Estimates for ideal, clean interfaces

orthorhombic RuP₂(101) on top of orthorhombic SrZrO₃(010) by ML-predicted r2SCAN+rVV10 -> interfacial work of separation 1.66 J m-2
B2 ErMg(110) on top of fcc Pt(100) by ML-predicted r2SCAN+rVV10 -> interfacial work of separation 5.16 J m-2
cubic Ag₂O(100) on top of SiO₂(100) [I4̄2d] by ML-predicted r2SCAN+rVV10 -> interfacial work of separation 2.78 J m-2
L12 VIr₃(100) on top of cubic InAs(100) by ML-predicted r2SCAN+rVV10 (remark: this method failed a lab check: work of separation) -> interfacial work of separation 3.55 J m-2
monoclinic Ni₅Ge₃(100) on top of cubic Ge(111) by ML-predicted r2SCAN+rVV10 (remark: this method failed a lab check: work of separation) -> interfacial work of separation 2.52 J m-2
tetragonal W₂B(211) on top of cubic YP(100) by ML-predicted r2SCAN+rVV10 -> interfacial work of separation 2.72 J m-2
hexagonal Ru(101̄0) on top of tetragonal TaMoN(001) by ML-predicted r2SCAN+rVV10 -> interfacial work of separation 2.9 J m-2
orthorhombic Pd₃S(111) on top of tetragonal Sn(110) by ML-predicted r2SCAN+rVV10 -> interfacial work of separation 2.87 J m-2
Pd(001) on a Sr-terminated cubic perovskite-structured SrVO₃(001) substrate by ML-predicted r2SCAN+rVV10 (remark: this method has passed no lab check, and failed one on pairs that react) -> interfacial work of separation 1.46 J m-2
L21 Co₂MnSn(111) on top of rhombohedral KNdS₂(0001) by ML-predicted r2SCAN+rVV10 (remark: this method failed a lab check: work of separation) -> interfacial work of separation 0.56 J m-2
orthorhombic PdGe(101) on top of tetragonal BaMoO₄(101) by ML-predicted r2SCAN+rVV10 (remark: this method failed a lab check: work of separation) -> interfacial work of separation 0.5 J m-2
trigonal Ti₆O(0001) on top of hexagonal LaCu₂(101̄1) by ML-predicted r2SCAN+rVV10 -> interfacial work of separation 2.95 J m-2
tetragonal Sn(100) on top of cubic YPd₃(110) by ML-predicted r2SCAN+rVV10 -> interfacial work of separation 2.79 J m-2
Pm-3m NbRh3(110) on R-3m NaHF2(11-20) by ML-predicted r2SCAN+rVV10 (remark: this method failed a lab check: work of separation) -> interfacial work of separation 0.89 J m-2
rhombohedral PdCoO₂(0001) on top of cubic PrB₆(111) by ML-predicted r2SCAN+rVV10 -> interfacial work of separation 4.21 J m-2
L12 Ni₃Si(110) on top of orthorhombic CrB(010) by ML-predicted r2SCAN+rVV10 -> interfacial work of separation 5.07 J m-2
hexagonal La(0001) on top of cubic LuPd(100) by ML-predicted r2SCAN+rVV10 -> interfacial work of separation 2.63 J m-2
double perovskite Ca₃WO₆(101̄) on top of tetragonal InGaP₂(100) [zincblende (110)] by ML-predicted r2SCAN+rVV10 -> interfacial work of separation 1.26 J m-2
B2 TbMg(100) on top of L12 NbIr₃(110) by ML-predicted r2SCAN+rVV10 -> interfacial work of separation 4.62 J m-2
orthorhombic CoB(210) on top of L10 MnPt(001) by ML-predicted r2SCAN+rVV10 -> interfacial work of separation 4.16 J m-2
Fm-3m Pt(100) on Pnma IrGe(101) by ML-predicted r2SCAN+rVV10 -> interfacial work of separation 3.84 J m-2
cubic RbGeI₃(100) on top of tetragonal Cu₂ZnSnSe₄(001) by ML-predicted r2SCAN+rVV10 -> interfacial work of separation 0.4 J m-2
cubic YMg(100) on top of CsCl-type NdHg(111) by ML-predicted r2SCAN+rVV10 -> interfacial work of separation 2.15 J m-2
Pm-3m NbRh3(100) on P63/mmc Be(10-10) by ML-predicted r2SCAN+rVV10 -> interfacial work of separation 4.81 J m-2
trigonal NiTe₂(0001) on top of hexagonal FeSn(0001) by ML-predicted r2SCAN+rVV10 -> interfacial work of separation 1.54 J m-2
P63/mcm Zr5Al3C(10-10) on Pm-3m HoRh(110) by ML-predicted r2SCAN+rVV10 -> interfacial work of separation 3.06 J m-2
cubic LuS(100) on top of stannite Cu₂CdSnTe₄(101) by ML-predicted r2SCAN+rVV10 (remark: this method failed a lab check: work of separation) -> interfacial work of separation 1.49 J m-2
Pb(001) on a matlockite-structured LaOBr(001) substrate by ML-predicted r2SCAN+rVV10 (remark: this method failed a lab check: a work of adhesion's change between two substrates) -> interfacial work of separation 0.28 J m-2
α-Pt₂Si(100) on top of tetragonal MgH₂(110) by ML-predicted r2SCAN+rVV10 (remark: this method failed a lab check: work of separation) -> interfacial work of separation 1.39 J m-2
hexagonal WC(101̄0) on top of orthorhombic Ba₂ZnSb₂(010) by ML-predicted r2SCAN+rVV10 (remark: this method failed a lab check: work of separation) -> interfacial work of separation 1.26 J m-2
trigonal Sc₂C(0001) on top of cubic TmAu(110) by ML-predicted r2SCAN+rVV10 -> interfacial work of separation 2.37 J m-2
A15 Nb₃Au(111) on top of hexagonal Li₃P(101̄0) by ML-predicted r2SCAN+rVV10 (remark: this method failed a lab check: work of separation) -> interfacial work of separation 2.08 J m-2